Estimated by a model fitted to DFT

Task: estimate the ML-predicted r²SCAN+rVV10 result for Ir$_{2}$P (100) covered by Pt (111).
Answer: work per unit area to separate the interface into two free surfaces 4.42 J/m2

Task: estimate the ML-predicted r²SCAN+rVV10 result for MgBr$_{2}$ (0001) covered by AlTaO$_{4}$ (001).
Answer: work per unit area to separate the interface into two free surfaces 0.22 J/m2

Task: estimate the ML-predicted r²SCAN+rVV10 result for Pm-3m ScRh3(111) on Imm2 Cu2GeTe3(121).
Answer: work per unit area to separate the interface into two free surfaces 2.68 J/m2

Q: What does ML-predicted r²SCAN+rVV10 give for Na(110) on NiSi2(110) (fluorite structure) (remark: this method has passed no lab check, and failed one on pairs that react)?
A: The reversible work per unit area to separate the interface into two free surfaces is 1.37 J/m2.